Surrogate-model predictions

P63/mmc Lu(10-11) on Im-3m W(110) | ML-predicted r²SCAN+rVV10 | work of separation W_sep 4.02 J m⁻²
magnesium telluride (10-10) (P6_3mc) on a barium hexafluorosilicate (10-10) (R-3m) substrate | ML-predicted r²SCAN+rVV10 | work of separation W_sep 0.37 J m⁻²
Pm-3m HoHg(111) on C2/m MgV2O6(001) | ML-predicted r²SCAN+rVV10 (remark: this method failed a lab check: work of separation) | work of separation W_sep 2.43 J m⁻²
scandium monotelluride (10-10) (P6_3/mmc) on a LaCu2 (10-11) (P6/mmm) substrate | ML-predicted r²SCAN+rVV10 | work of separation W_sep 0.86 J m⁻²
P6/mmm LaGa2(10-11) on Cmcm ScSi(010) | ML-predicted r²SCAN+rVV10 | work of separation W_sep 1.95 J m⁻²
cobalt monosilicide (111) (P2_13) on a Gd3BiO3 (20-1) (C2/m) substrate | ML-predicted r²SCAN+rVV10 (remark: this method failed a lab check: work of separation) | work of separation W_sep 2.41 J m⁻²
molybdenum dioxide (100) (P4_2/mnm) on an IrGe (001) (Pnma) substrate | ML-predicted r²SCAN+rVV10 | work of separation W_sep 1.14 J m⁻²
Fm-3m InTe(110) on Cmcm TaB(010) | ML-predicted r²SCAN+rVV10 | work of separation W_sep 2.79 J m⁻²
Ta2AlC (0001) (P6_3/mmc) on a Ba4Ta2O9 (0001) (P6_3/m) substrate | ML-predicted r²SCAN+rVV10 (remark: this method failed a lab check: work of separation) | work of separation W_sep 0.67 J m⁻²
Pd3Sn (110) (Pm-3m) on a calcium (100) (Fm-3m) substrate | ML-predicted r²SCAN+rVV10 | work of separation W_sep 3.02 J m⁻²
potassium peroxide (110) (Cmce) on a niobium pentoxide (001) (C2/c) substrate | ML-predicted r²SCAN+rVV10 | work of separation W_sep 1.37 J m⁻²
HfSiS (001) (P4/nmm) on a holmium monosulfide (100) (Fm-3m) substrate | ML-predicted r²SCAN+rVV10 | work of separation W_sep 0.84 J m⁻²